Estimates, from a fitted model

ML-estimated highest phonon frequency ω_max [cm⁻¹]
SiV4Se8: 469
Ag5FeO10W2: 854
ruthenium magnesium oxide (Ru0.81Mg0.19O2) (P42/mnm): 772
PbH6Si2O8: 2836
potassium neodymium bismuth oxide (K3NdBi6O12): 644
praseodymium platinum oxide (Pr2Pt2O7): 652
copper niobium oxide (Cu4Nb2O9): 840
TaSiP: 474
LiMg3C4SeN7: 2257
chromium mercury telluride (CrHgTe3): 226
thulium manganese oxide (Tm1.69Mn0.31O3): 670
Ga0.89B1.95Ni0.05: 955
Pb5Au3FO9: 653
zirconium gallium nitride (Zr3GaN): 504